Task: estimate the ML-r2SCAN+rVV10 result for CoRu3N4 (space group No. 216).
Answer: cohesive energy 5.37 eV/atom

Q: What does ML-r2SCAN+rVV10 with HSE06 band edges give for a film of cubic NbO(100) on orthorhombic AlTaO4(010) (remark: this method failed a lab check)?
A: The hole barrier is 4.34 eV.

Q: What does ML-r²SCAN give for zinc diphosphide (space group No. 14)?
A: The elastic constant (C11) is 132 GPa.

Q: What does ML-r2SCAN+U give for Al2Fe9Si3O20 (space group P-1)?
A: The log moment slope with log volume is 0.09.

Task: estimate the ML-r²SCAN result for RbNa(OH)Cl (space group No. 11).
Answer: predicted least direct gap 4.49 eV

Q: What does ML-r²SCAN give for HgBeS2 (space group No. 115) (for T = 300 K)?
A: The lattice thermal conductivity (c) is 1.85 W/(m K).

Task: estimate the ML-r²SCAN result for a neutral v_O center in nickel metavanadate (space group No. 60) (O-rich growth conditions).
Answer: change of net moment 1.96 μB

Q: What does ML-r2SCAN+rVV10 give for a film of hexagonal Ta2GaC(0001) on hexagonal Ti(10-11)?
A: The contact potential is 1.06 eV.

Task: estimate the ML-r²SCAN result for La3In2Ir2 (space group No. 12).
Answer: interband ε2 (1 eV) 32.7

Task: estimate the ML-r2SCAN+rVV10 result for CsCdCuAg2SnTe8 (space group No. 4).
Answer: vibrational free energy (200 K) -27.4 meV/atom

Q: What does ML-r2SCAN+rVV10 give for Sc2SnO (space group No. 129)?
A: The elastic constant (C13) is 45 GPa.

Q: What does ML-r²SCAN give for Cu2PO4 (space group No. 2)?
A: The magnetisation is 0.005 T.